monolayer MoSSe (S side down) on HfN(100) / ML-r2SCAN+rVV10 / unrelaxed work of separation 1.7 J/m²
single-layer gallium(II) sulfide/osmium(10-10) / ML-r2SCAN+rVV10 / unrelaxed work of separation 1.3 J/m²
single-layer gallium(II) sulfide/thallium(0001) / ML-r2SCAN+rVV10 / unrelaxed work of separation 0.3 J/m²
single-layer tin monosulfide/ruthenium(0001) / ML-r2SCAN+rVV10 / unrelaxed work of separation 2.3 J/m²
single-layer tin diselenide/platinum ditelluride / ML-r2SCAN+rVV10 / unrelaxed work of separation 0.3 J/m²
single-layer bismuth telluride/1T-TaS2 / ML-r2SCAN+rVV10 / unrelaxed work of separation 0.3 J/m²
single-layer gallium selenide/titanium nitride (100) / ML-r2SCAN+rVV10 / unrelaxed work of separation 0.6 J/m²
single-layer bismuth telluride/iron(100) / ML-r2SCAN+rVV10 / unrelaxed work of separation 2.6 J/m²
single-layer zirconium diselenide/hafnium nitride (100) / ML-r2SCAN+rVV10 / unrelaxed work of separation 1.8 J/m²
single-layer zirconium nitride chloride/titanium nitride (110) / ML-r2SCAN+rVV10 / unrelaxed work of separation 1.2 J/m²
single-layer platinum diselenide/1T-TaSe2 / ML-r2SCAN+rVV10 / unrelaxed work of separation 0.3 J/m²
single-layer hafnium diselenide/niobium nitride (100) / ML-r2SCAN+rVV10 / unrelaxed work of separation 1.3 J/m²
monolayer PdS2 on Pt(111) / ML-r2SCAN+rVV10 / unrelaxed work of separation 1.5 J/m²
monolayer GaS on HfSiS / ML-r2SCAN+rVV10 / unrelaxed work of separation 0.3 J/m²
single-layer hafnium disulfide/antimony(0001) / ML-r2SCAN+rVV10 / unrelaxed work of separation 0.3 J/m²
single-layer molybdenum disulfide/zirconium carbide (100) / ML-r2SCAN+rVV10 / unrelaxed work of separation 0.6 J/m²
single-layer tin monoxide/Ti2CCl2 / ML-r2SCAN+rVV10 / unrelaxed work of separation 0.2 J/m²
monolayer α-In2Se3 (tetrahedral In down) on RhTe2 / ML-r2SCAN+rVV10 / unrelaxed work of separation 0.3 J/m²
monolayer α-In2Se3 (octahedral In down) on In(001) / ML-r2SCAN+rVV10 / unrelaxed work of separation 0.5 J/m²
single-layer molybdenum ditelluride/rhodium(111) / ML-r2SCAN+rVV10 / unrelaxed work of separation 1.7 J/m²
single-layer molybdenum ditelluride/nickel monoaluminide (110) / ML-r2SCAN+rVV10 / unrelaxed work of separation 0.8 J/m²
single-layer tin diselenide/cobalt(0001) / ML-r2SCAN+rVV10 / unrelaxed work of separation 3.3 J/m²
single-layer zirconium trisulfide/ruthenium(0001) / ML-r2SCAN+rVV10 / unrelaxed work of separation 3.0 J/m²
single-layer tin monoxide/iridium oxide (110) / ML-r2SCAN+rVV10 / unrelaxed work of separation 2.1 J/m²
single-layer tin disulfide/palladium(100) / ML-r2SCAN+rVV10 / unrelaxed work of separation 2.2 J/m²
single-layer zirconium diselenide/thallium(10-10) / ML-r2SCAN+rVV10 / unrelaxed work of separation 0.5 J/m²
single-layer molybdenum diselenide/iridium(100) / ML-r2SCAN+rVV10 / unrelaxed work of separation 1.5 J/m²
single-layer h-BN/vanadium disulfide / ML-r2SCAN+rVV10 / unrelaxed work of separation 0.3 J/m²
single-layer MoSSe (Se side down)/lead(110) / ML-r2SCAN+rVV10 / unrelaxed work of separation 0.4 J/m²
single-layer platinum ditelluride/ruthenium(11-20) / ML-r2SCAN+rVV10 / unrelaxed work of separation 3.2 J/m²
monolayer SnS on Pt3Sn(111) / ML-r2SCAN+rVV10 / unrelaxed work of separation 1.7 J/m²
single-layer tin monosulfide/indium(101) / ML-r2SCAN+rVV10 / unrelaxed work of separation 0.5 J/m²